These calculated values have been blurred a little, so none is exact

Calculations on C substituting for Si as a nearest neighbour of the Ge monovacancy in zinc-blende SiGe in F-43m (an ordered alloy) with approximate HSE06 (remark: C_Si–v_Ge(-1) can rearrange into a lower defect; C_Si(0) can rearrange into a lower defect; v_Ge(-1) can rearrange into a lower defect) yield a binding energy when E_F lies at mid-gap of 0.25 eV.
With approximate HSE06, we obtain for a vacancy of Al next to interstitial H in α-Al2O3 (remark: the host may rearrange around v_Al–H_i(-4); v_Al–H_i(-4) may not be converged; v_Al can rearrange into a lower defect) a pair binding energy at total charge -4 of -1.04 eV.
Calculations on the nearest-neighbour pair of Sc substituting for Si and one P atom in place of a host Si atom in 4H-SiC with approximate HSE06 yield a transition level above valence band (+1/0) of 0.05 eV.
Calculations on La on Hf's site next to Mg on Hf's site in ferroelectric orthorhombic HfO2 with approximate HSE06 (remark: the host may rearrange around Mg_Hf(0)) yield a binding energy of the neutral pair of 0.71 eV.
With approximate HSE06, we obtain for the +2 state of Zn on interstitial sites in La2O3 (hexagonal) (remark: The lowest form's or the saddle's largest moves, in the smaller cell and then in HSE06, add up to over 0.8 Å, so HSE06's value is less sure) a hopping barrier for long-range diffusion (within the (0 0 1) plane) of 0.39 eV.
With approximate r2SCAN, we obtain for substitutional Al on the Ti sublattice diffusing with a Ti vacancy in TiN (rock-salt) (remark: The lowest form has the vacancy as far from the guest as the definition allows, so they may repel, and be kept together only by the definition) a migration barrier (in all three dimensions) of 3.84 eV.
With approximate HSE06, we obtain for the Al_Si-Mg_Si pair in β-Si3N4 a binding energy when E_F lies at mid-gap of -1.79 eV.
Calculations on the Ga interstitial carrying total charge +3 in rutile TiO2 with approximate r2SCAN yield a migration barrier (along [0 0 1]) of 0.17 eV.
With approximate r2SCAN, we obtain for Ga migration by the interstitial mechanism in InP in F-43m (zinc-blende, charge +1) a kinetic barrier to long-range diffusion (in all three dimensions) of 0.7 eV.
With approximate r2SCAN, we obtain for Si on the Nb site paired with a Nb vacancy in bcc Nb a migration barrier (in all three dimensions) of 1.61 eV.
Calculations on Cu migration by the interstitial mechanism in Sc2O3 in Ia-3 (bixbyite, charge +1) with approximate r2SCAN yield a migration barrier (in all three dimensions) of 0.14 eV.
With approximate HSE06, we obtain for titanium substituting for hafnium beside nitrogen substituting for oxygen in HfZrO4 in Pc (an ordered alloy) a binding energy for N_O(-1) + Ti_Hf(-2) → N_O–Ti_Hf(-3) of -0.57 eV.
With approximate HSE06, we obtain for a nearest-neighbor pair of the selenium vacancy and chlorine replacing a selenium atom in bulk 2H-WSe2 a E_B (neutral) of 0.75 eV.
With approximate r2SCAN, we obtain for the Si interstitial in the +4 charge state in Y2O3 in Ia-3 (bixbyite) a kinetic barrier to long-range diffusion (in all three dimensions) of 3.24 eV.
With approximate HSE06, we obtain for Sn in place of one In atom next to a W atom occupying an In site in InGaZnO4 in P2/m (an ordered alloy) an equilibrium binding energy at the conduction band's bottom of -0.17 eV.
With approximate HSE06, we obtain for a complex of bismuth on the silicon site and a fluorine interstitial in diamond cubic Si in Fd-3m an energy released by the reaction Bi_Si(+1) + F_i(-1) → Bi_Si–F_i(0) of 0.78 eV.